Machine-learning estimates, not calculations

{"compound": "Pd₄S(100) on HfS₃(001)", "method": "ML-predicted r²SCAN+rVV10", "remark": "this method failed a lab check: work of separation", "work of separation [J/m²]": 1.08}
{"compound": "interface between Ir(001) and CaTiO₃(100)", "method": "ML-predicted r²SCAN+rVV10", "remark": "this method failed a lab check: a work of adhesion's change between two substrates", "work of separation [J/m²]": 1.7}
{"compound": "CaHBr(001) on LaFeO₃(100)", "method": "ML-predicted r²SCAN+rVV10", "work of separation [J/m²]": 0.33}
{"compound": "LuPd(100) on rhombohedral InSe(0001)", "method": "ML-predicted r²SCAN+rVV10", "remark": "this method failed a lab check: work of separation", "work of separation [J/m²]": 2.2}
{"compound": "ScNi₂(111) on CaAg(010)", "method": "ML-predicted r²SCAN+rVV10", "work of separation [J/m²]": 2.44}
{"compound": "BaNb₄O₆(001) on Ge(111)", "method": "ML-predicted r²SCAN+rVV10", "remark": "this method failed a lab check: work of separation", "work of separation [J/m²]": 1.15}
{"compound": "Sr(001) on TiAl-ended Ti3AlC(001) (antiperovskite structure)", "method": "ML-predicted r²SCAN+rVV10", "remark": "this method has passed no lab check, and failed one on pairs that react", "work of separation [J/m²]": 1.32}
{"compound": "Bi₂O₃(010) on LuPO₄(100)", "method": "ML-predicted r²SCAN+rVV10", "work of separation [J/m²]": 0.49}
{"compound": "Cu₃Sn(100) on BP(111)B", "method": "ML-predicted r²SCAN+rVV10", "remark": "this method failed a lab check: work of separation", "work of separation [J/m²]": 1.78}
{"compound": "FePt(100) on Sb₂S₃(100)", "method": "ML-predicted r²SCAN+rVV10", "remark": "this method failed a lab check: work of separation", "work of separation [J/m²]": 2.2}
{"compound": "Pm-3m NbO(100) on R-3m MoB2(10-11)", "method": "ML-predicted r²SCAN+rVV10", "work of separation [J/m²]": 4.81}
{"compound": "YGe(111) on hexagonal CdSe(10-10)", "method": "ML-predicted r²SCAN+rVV10", "remark": "this method failed a lab check: work of separation", "work of separation [J/m²]": 0.92}
{"compound": "Pb(111) on Nb₂Se(100)", "method": "ML-predicted r²SCAN+rVV10", "work of separation [J/m²]": 1.31}
{"compound": "TiSe₂(0001) on CsF(100)", "method": "ML-predicted r²SCAN+rVV10", "remark": "this method failed a lab check: work of separation", "work of separation [J/m²]": 0.24}
{"compound": "PrH₂(111) on RuO₂(110)", "method": "ML-predicted r²SCAN+rVV10", "work of separation [J/m²]": 3.61}
{"compound": "ZnWO₄(010) on ThO₂(111)", "method": "ML-predicted r²SCAN+rVV10", "work of separation [J/m²]": 0.78}
{"compound": "Ti(0001) on TaGe₂(0001)", "method": "ML-predicted r²SCAN+rVV10", "work of separation [J/m²]": 4.87}
{"compound": "CuGaS₂(110) on InGaAs₂(100) [zincblende (110)]", "method": "ML-predicted r²SCAN+rVV10", "work of separation [J/m²]": 0.46}
{"compound": "HfTe₂(0001) on ErAs(100)", "method": "ML-predicted r²SCAN+rVV10", "work of separation [J/m²]": 0.46}
{"compound": "interface between TiN(001) and Bi₂O₃(010)", "method": "ML-predicted r²SCAN+rVV10", "remark": "this method failed a lab check: a work of adhesion's change between two substrates", "work of separation [J/m²]": 0.85}
{"compound": "Cmcm YGe3(010) on I41/a SrWO4(101)", "method": "ML-predicted r²SCAN+rVV10", "remark": "this method failed a lab check: work of separation", "work of separation [J/m²]": 0.95}
{"compound": "Sr(10-10) on monoclinic ZrO₂(11-1)", "method": "ML-predicted r²SCAN+rVV10", "remark": "this method failed a lab check: work of separation", "work of separation [J/m²]": 1.11}
{"compound": "Ir₃Si(001) on AlN(11-20)", "method": "ML-predicted r²SCAN+rVV10", "remark": "this method failed a lab check: work of separation", "work of separation [J/m²]": 3.13}
{"compound": "Mo₃Si(100) on RhSi(111)", "method": "ML-predicted r²SCAN+rVV10", "work of separation [J/m²]": 4.44}